Machine-learning estimates, not calculations

estimated r2SCAN+rVV10 run on Pm-3m YMg(100) on Pm-3m ErMg(110) finished: work of separation = 1.99 J/m²
estimated r2SCAN+rVV10 run on Fm-3m Au (111) grown on R-3 MgPdF6 (0001) (remark: this method failed a lab check: work of separation) finished: work of separation = 0.95 J/m²
estimated r2SCAN+rVV10 run on P-6m2 MoP (0001) grown on Fm-3m RbCl (100) (remark: this method failed a lab check: work of separation) finished: work of separation = 0.51 J/m²
estimated r2SCAN+rVV10 run on Pnma Cr3C2 (001) grown on Pca21 CoAsS (100) (remark: this method failed a lab check: work of separation) finished: work of separation = 3.14 J/m²